Machine-learning estimates, not calculations

| Crystal | Functional | Remark | Result |
|---|---|---|---|
| Cmc21 Cs2Se3(110) on C2/c LaNbO4(22-1) | ML-estimated r²SCAN+rVV10 | - | work per unit area to separate the interface into two free surfaces 0.62 J/m^2 |
| rhombohedral NaHF2(01-12)/orthorhombic Ca3VN3(010) stack | ML-estimated r²SCAN+rVV10 | - | work per unit area to separate the interface into two free surfaces 0.71 J/m^2 |
| cubic PdCu3(111)/tetragonal Cs2HgO2(001) stack | ML-estimated r²SCAN+rVV10 | this method failed a lab check: work of separation | work per unit area to separate the interface into two free surfaces 0.5 J/m^2 |
| cubic Ir(111)/orthorhombic CsO(011) stack | ML-estimated r²SCAN+rVV10 | this method failed a lab check: work of separation | work per unit area to separate the interface into two free surfaces 0.73 J/m^2 |
| P213 RuSi(100) on I-43d Bi4Ge3O12(100) | ML-estimated r²SCAN+rVV10 | - | work per unit area to separate the interface into two free surfaces 1.61 J/m^2 |
| SiC(111)B (F-43m)/hexagonal GaN(0001)A stack | ML-estimated r²SCAN+rVV10 | - | work per unit area to separate the interface into two free surfaces 6.43 J/m^2 |
| cubic TiTc(100)/tetragonal Hf5Te4(110) stack | ML-estimated r²SCAN+rVV10 | - | work per unit area to separate the interface into two free surfaces 2.68 J/m^2 |
| hexagonal Ru(10-11)/tetragonal K2PdCl4(001) stack | ML-estimated r²SCAN+rVV10 | this method failed a lab check: work of separation | work per unit area to separate the interface into two free surfaces 1 J/m^2 |
| Mg(0001)/ruthenium diboride-type OsB2(210) interface | ML-estimated r²SCAN+rVV10 | this method has passed no lab check, and failed one on pairs that react | reversible work per unit area to separate the interface into two free surfaces 2.43 J/m^2 |
| cubic V(110)/trigonal IrGe4(0001) stack | ML-estimated r²SCAN+rVV10 | - | work per unit area to separate the interface into two free surfaces 3.96 J/m^2 |
| tetragonal Nb3Si2(100)/monoclinic InNbO4(11-1) stack | ML-estimated r²SCAN+rVV10 | this method failed a lab check: work of separation | work per unit area to separate the interface into two free surfaces 2.55 J/m^2 |
| Cmcm FeAl6(111) on P42/mmc PtS(001) | ML-estimated r²SCAN+rVV10 | this method failed a lab check: work of separation | work per unit area to separate the interface into two free surfaces 2.11 J/m^2 |
| P4/nmm SnO(001) on P-3m1 MgO2H2(0001) | ML-estimated r²SCAN+rVV10 | - | work per unit area to separate the interface into two free surfaces 0.21 J/m^2 |
| cubic TiN(100)/orthorhombic YGe(001) stack | ML-estimated r²SCAN+rVV10 | - | work per unit area to separate the interface into two free surfaces 1.16 J/m^2 |
| cubic Pt(100)/cubic Cs(100) stack | ML-estimated r²SCAN+rVV10 | - | work per unit area to separate the interface into two free surfaces 1.94 J/m^2 |
| Fm-3m LaTe(100) on P63/mmc Nb4AlC3(0001) | ML-estimated r²SCAN+rVV10 | - | work per unit area to separate the interface into two free surfaces 1.86 J/m^2 |
| tetragonal MgAs4(101)/hexagonal GaN(11-20) stack | ML-estimated r²SCAN+rVV10 | - | work per unit area to separate the interface into two free surfaces 1.08 J/m^2 |
| cubic YbIn(110)/rhombohedral La4Ti3O12(10-14) stack | ML-estimated r²SCAN+rVV10 | this method failed a lab check: work of separation | work per unit area to separate the interface into two free surfaces 1.52 J/m^2 |
| Pm-3m NiAl(110) on Pm-3n Nb3Ge(110) | ML-estimated r²SCAN+rVV10 | - | work per unit area to separate the interface into two free surfaces 3.89 J/m^2 |
| cubic PdAs2(100)/cubic Fe(100) stack | ML-estimated r²SCAN+rVV10 | - | work per unit area to separate the interface into two free surfaces 2.76 J/m^2 |
| TaN(10-10) (P-62m)/cubic LaPd3(100) stack | ML-estimated r²SCAN+rVV10 | - | work per unit area to separate the interface into two free surfaces 3.42 J/m^2 |
| Fd-3m PrPt2(100) on Im-3m W(111) | ML-estimated r²SCAN+rVV10 | - | work per unit area to separate the interface into two free surfaces 4.17 J/m^2 |
| cubic MgAu(110)/hexagonal ZrNi3(0001) stack | ML-estimated r²SCAN+rVV10 | - | work per unit area to separate the interface into two free surfaces 2.9 J/m^2 |
| tetragonal Mn2Au(103)/orthorhombic Pd7Se4(110) stack | ML-estimated r²SCAN+rVV10 | - | work per unit area to separate the interface into two free surfaces 2.48 J/m^2 |
| Cmce Ga(100) on P3121 BeF2(10-10) | ML-estimated r²SCAN+rVV10 | this method failed a lab check: work of separation | work per unit area to separate the interface into two free surfaces 0.41 J/m^2 |
| cubic Mo(110)/cubic CuAu3(110) stack | ML-estimated r²SCAN+rVV10 | - | work per unit area to separate the interface into two free surfaces 3.63 J/m^2 |
| hexagonal Os(0001)/rhombohedral Y6WO12(10-11) stack | ML-estimated r²SCAN+rVV10 | this method failed a lab check: work of separation | work per unit area to separate the interface into two free surfaces 1.73 J/m^2 |
| Hf(0001) on MoO2(100) (tugarinovite structure) | ML-estimated r²SCAN+rVV10 | this method has passed no lab check, and failed one on pairs that react | reversible work per unit area to separate the interface into two free surfaces 3.8 J/m^2 |
| cubic Mo3Al2C(100)/cubic V3Sn(100) stack | ML-estimated r²SCAN+rVV10 | - | work per unit area to separate the interface into two free surfaces 4.87 J/m^2 |
| cubic ZrIr3(100)/hexagonal C(0001) stack | ML-estimated r²SCAN+rVV10 | - | work per unit area to separate the interface into two free surfaces 1 J/m^2 |
| hexagonal C(0001)/hexagonal BaAgSb(0001) stack | ML-estimated r²SCAN+rVV10 | this method failed a lab check: work of separation | work per unit area to separate the interface into two free surfaces 0.39 J/m^2 |
| P63/mmc Hf(0001) on R-3 ZnPtF6(01-12) | ML-estimated r²SCAN+rVV10 | this method failed a lab check: work of separation | work per unit area to separate the interface into two free surfaces 6.58 J/m^2 |